At the ML-r2SCAN level, YRh2Al3 in P6/mmm shows a ρ(300 K) of 23.1 μΩ·cm.
According to ML-r2SCAN, YVB3C4 in R-3m has a ρ(300 K) of 59 μΩ·cm.